Estimates from a network trained on simulations for materials that may not exist:

We ran ML-r2SCAN on Sn2BrF3 [Cmcm] and found that its longitudinal sound speed is 2.52 km/s.
We ran ML-r2SCAN+rVV10 on Al<sub>2</sub>SiO<sub>5</sub>(001) covered by Ni(111) (remark: this method failed a lab check) and found that its contact angle is 124 degrees.